Surrogate-model predictions for known or invented materials.

ML-r2SCAN with HSE06 band edges predicts that H_O in α-Li5AlO4 (defect formation energy minimized over growth conditions) (remark: further charges may be stable) has a formation energy with the Fermi level at midgap of 1.16 eV.

an ML model of the study of a defect (r2SCAN, against HSE06's band edges) predicts that Cr on Mg's site in MgZnO2 (space group Pna21) (remark: further charges may be stable) has a defect formation energy at mid-gap under the most favorable growth conditions of 0.24 eV.

ML-r2SCAN with HSE06 band edges gives Mg_Cu in tetragonal Cu2ZnGeS4 (space group I-4) (defect formation energy minimized over growth conditions) (remark: further charges may be stable) a formation energy with the Fermi level at midgap of 0.77 eV.

ML-r2SCAN with HSE06 band edges predicts that F_i in ReO3-type ScF3 (defect formation energy minimized over growth conditions) (remark: further charges may be stable) has a formation energy with the Fermi level at midgap of -0.08 eV.